Machine-learning estimates for known or invented materials (not first-principles results)

hexagonal Re(101̄0)/hexagonal Ba₄Ta₂O₉(0001) contact | ML-r²SCAN+rVV10 with HSE06 band edges (remark: this method failed a lab check) | n-type Schottky barrier height 1.7 eV
Fm-3m Th(100) on R-3 ZnPdF6(01-12) | ML-r²SCAN+rVV10 with HSE06 band edges (remark: this method failed a lab check) | n-type Schottky barrier height 0.7 eV
bcc K(110)/orthorhombic Zn₂SnO₄(010) [spinel (110)] contact | ML-r²SCAN+rVV10 with HSE06 band edges (remark: this method failed a lab check) | n-type Schottky barrier height 0.1 eV
cubic Cu₃Au(110)/monoclinic AlGa₃N₄(010) [wurtzite (11-20)] contact | ML-r²SCAN+rVV10 with HSE06 band edges (remark: this method failed a lab check) | n-type Schottky barrier height 1.6 eV
P42/nmc Nb4O5(201) on Fm-3m CaF2(111) | ML-r²SCAN+rVV10 with HSE06 band edges (remark: this method failed a lab check) | n-type Schottky barrier height 2.7 eV
L12 CuAu₃(110)/orthorhombic SiSe₂(100) contact | ML-r²SCAN+rVV10 with HSE06 band edges (remark: this method failed a lab check) | n-type Schottky barrier height 0.5 eV
Fm-3m Au(110) on Pnma CaSnO3(001), fit 2 | ML-r²SCAN+rVV10 with HSE06 band edges (remark: this method failed a lab check) | n-type Schottky barrier height 1.5 eV
AuCu3-type TmIn₃(111)/orthorhombic BaZnF₄(110) contact | ML-r²SCAN+rVV10 with HSE06 band edges (remark: this method failed a lab check; 4f levels left out) | n-type Schottky barrier height 1.7 eV